ML-DFT (r2SCAN) predicts that crystalline HfScC2 on top of a-SiO2 (remark: a learned potential made the glass) has an unrelaxed W_sep of 3.05 J m-2. an ML model of a dielectric-dependent hybrid with spin–orbit coupling gives the interface of KTa0.5Nb0.5O3 with LaInO3 grown on SrHf0.25Ti0.75O3(001) (remark: this method failed a lab check) a valence band offset ΔE_v (positive if lower in the second layer) of -0.23 eV. ML-HSE06+D3 predicts that a neutral V_S center in YBiS3 in #36 (S-rich) has an E_f of 2.45 eV. ML-r2SCAN+rVV10 gives amorphous Zr49Se23S28 (remark: a learned potential made the glass) a ΔE_form of -1.39 eV/atom. ML-hybrid DFT (HSE06) predicts that a N_O center in Ba2Ti4O9F2 in #12 (remark: further charges may be stable) has a charge-state transition level (+1/0) referenced to the VBM of 0.66 eV. ML-r2SCAN, quasi-harmonic to first order gives Zr2O3(OH)2 in P21/c a r²SCAN orientation-averaged coefficient of linear thermal expansion at 300 K of 7.8 ppm/K. ML-r2SCAN+rVV10 with HSE06 band edges gives BaTe(100) (Fm-3m) deposited on Sb2TeSe2(0001) (R3m) a valence band offset ΔE_v (positive if lower in the substrate) of 0.28 eV. ML-DFT (PBEsol) gives La2Zn3Pd5 in #99 an enthalpy of formation of -0.67 eV/atom. ML-r2SCAN+rVV10 gives a Pd(110) contact to 1L-MoTe2 an unrelaxed work of adhesion of 1.70 J m-2. ML-DFT (r2SCAN) predicts that Cd5P2Cl4 in C222 has a r2SCAN high-frequency relative permittivity of 4.60. ML-DFT (r2SCAN) predicts that the (11-20) surface of neodymium aluminate in #167 (remark: 4f levels left out) has an ionisation energy of 6.73 eV. ML-DFT (r2SCAN) predicts that the (001) surface of MgFe4Al8 in #139 has a work function φ of 3.95 eV. an ML model of the study of a defect (r2SCAN, against HSE06's band edges, with one trapped carrier's self-interaction removed) predicts that interstitial Na in Bi2Mo3O12 in P21/c (remark: further charges may be stable) has a defect formation energy at mid-gap under the most favorable growth conditions of -0.14 eV. ML-r2SCAN+rVV10 predicts that Mo(110) on Ni2B(112) (CuAl2 structure) (remark: this method failed a lab check) has a separation work of 4.84 J m-2. ML-r2SCAN with HSE06's shift predicts that amorphous silicon boron oxynitride (B/(Si+B) = 0.36, N/(N+O) = 0.6) (remark: a learned potential made the glass; this method failed a lab check) has a predicted Tauc-plot optical bandgap of 4.81 eV. ML-r2SCAN with HSE06 band edges predicts that a Mg_Ga center in Ga2SiS in #122 (remark: further charges may be stable) has a charge-state transition level (0/−1) referenced to the VBM of 0.72 eV.